Formula & Symmetry & System & Method & Remark & Result \\
\hline
amorphous Si$_{0.93}$Ba$_{0.07}$O$_{0.477}$N$_{0.969}$ & - & - & ML-r2SCAN+rVV10 & a learned potential made the glass & elastic modulus 166 GPa \\
amorphous Si$_{10}$Te$_{27}$Se$_{63}$ (at.%) & - & - & ML-r2SCAN+rVV10 & a learned potential made the glass & volumetric mass density 4.49 g/cm3 \\
UPaCs$_2$Se$_6$ & Fm$\bar{3}$m & - & ML-DFT-HSE06 & - & predicted bandgap energy 1.06 eV \\
Ga$_{0.875}$In$_{0.125}$As/Mg$_{0.6875}$Cd$_{0.3125}$Se heterojunction, pseudomorphic on GaSb(001) & - & - & ML-HSE06 + spin-orbit coupling & this method failed a lab check & ΔE$_v$ (In$_{0.125}$Ga$_{0.875}$As relative to Cd$_{0.3125}$Mg$_{0.6875}$Se) 1.55 eV \\
MoHgCo$_3$F$_{15}$ & P$\bar{1}$ & - & ML-r2SCAN+U and HSE06 & - & electronic dielectric constant 2.68 \\
BiGaCuY$_2$ & P6$_3$/mmc & (30$\bar{3}$8) slab & ML-DFT-r2SCAN & - & surface formation energy 1.01 J/m² \\
amorphous Ta80Cu20 oxide & - & - & ML-DFT-r2SCAN & a learned potential made the glass & zero-frequency dielectric constant 18.9 \\
Pd$_3$Nb & I4/mmm & single Nb ↔ Pd site swap, charge: 0 & ML-DFT-r2SCAN & - & site-exchange energy for two neighboring atoms 1.82 eV \\
InTaF6 & R-3m & - & ML-DFT-r2SCAN & - & E$_{form}$ -3.13 eV per atom \\
ZnBaF$_4$ & Cmc2$_1$ & fluorine-site oxygen & ML-DFT-HSE06 & further charges may be stable & acceptor ionization energy (-1/0) 2.75 eV \\
TaAlCaO$_5$ & C2/c & tantalum-site hafnium & ML-r2SCAN with HSE06 band edges & further charges may be stable & acceptor ionization energy (-1/0) 1.14 eV \\
Au$_6$Pd$_{12}$Zr & Fm$\bar{3}$m & - & ML-r2SCAN, quasi-harmonic to first order & - & average linear CTE at 300 K (r2SCAN) 12.7 ppm/K \\